Estimates, from a fitted model

Columns: ML-estimated band gap [eV]; ML-estimated formation energy [eV/atom]; ML-estimated coefficient of thermal conductivity [W/m·K]; ML-estimated temperature of fusion [kelvins]; ML-estimated Debye temperature [kelvins]
Al0.82P0.18Ga0.5As0.5 is 1.3 -0.37 12.2 1044 318
Ca2Cd0.9Hg0.1As2 is 1.4 -1.00 1.36 1493 277
Pr2Ru2IO9 is 1.2 -2.10 2.10 1572 374
Cs2RbSe7.2S0.8 is 1.9 -0.70 0.440 696 133
Sm4S1.8N2O1.2 [C2/m] is 2.3 -2.53 2.97 2005 290
HoFe0.41Cr0.59O3 is 2.0 -3.05 3.51 2187 479
BaIn2GeS6 is 2.9 -1.08 0.82 1267 237
Ge0.65Sn0.35O2 is 4.1 -1.96 28.7 1664 597
MgAgP is 0.8 -0.42 2.02 1377 324
Mn3Cr2Ti3O12 is 2.0 -2.73 3.31 1886 566
BaTmAgSe3 is 2.1 -1.73 0.96 1536 210
HfS1.6Se0.4 [P-3m1, #164] is 1.7 -1.73 5.8 1718 223
La1.94Pr0.06O3 is 5.4 -3.74 2.54 2372 349
K5NaH2S4O12 is 6.5 -1.77 1.05 766 315
Bi1.08Sb0.92Te4Pb is 0.19 -0.22 0.91 874 160
LiCo0.96Cd0.04O2 is 1.9 -1.74 8.5 1703 620
Li6OCl4 is 7.2 -2.09 2.35 985 449
Eu2MoO6 is 3.2 -2.96 4.20 1813 374
Ca2As1.64Sb0.36S5 is 2.0 -1.15 1.05 1033 278
Rb2PtBr6 is 1.8 -1.19 0.65 797 124
BaNaP2.5As0.5O9 is 6.1 -2.62 1.40 1171 396
Al0.01Ge0.99Se2 is 2.3 -0.35 2.51 942 181
Ga0.99In0.01P is 2.3 -0.52 52 1640 440
Cu2InOsO6 is 0.80 -1.17 4.43 1385 417
Sn0.94Cu0.06O2 [P42/mnm] is 3.7 -1.94 52 2033 540
C0.92B0.08H6NSnCl3 is 3.1 -0.54 0.95 423 207
K2LiBiCl6 is 3.3 -1.70 0.51 748 192
Bi2Te1.82Se1.18 is 0.25 -0.21 1.04 898 168
CsLaAsS4 is 2.9 -1.39 0.79 1142 183
Cs3Bi0.41Sb1.59Br9 is 2.4 -1.31 0.270 944 127
Ba3In0.15Al0.85Sb3 is 0.76 -1.05 0.78 1412 180
Ge0.16TePb0.84 is 0.30 -0.33 1.25 1074 171